Estimates for ideal, clean interfaces

Within ML-predicted r2SCAN+rVV10, P63/mmc BN(0001) on R-3m RbLuO2(0001) is found to have a work of separation of 0.2 J/m2.